formula, space group, case, functional, remark, result
amorphous Si29Te43Se28, -, -, ML-r2SCAN+rVV10, a learned potential made the glass, Young's modulus 14 GPa
Ca2Pt, R-3m, -, ML-DFT-r2SCAN, -, phonon-limited resistivity at 300 K 15 μΩ cm
WO2Br2, Pmc21, Se on Br's site, ML-DFT-HSE06, further charges may be stable, transition level above valence band (+1/0) 1.4 eV
ZnAl2GeAs4, I-42m, missing As atom, ML-r2SCAN+rVV10 with HSE06 band edges, further charges may be stable, transition level above valence band (+1/0) 0.6 eV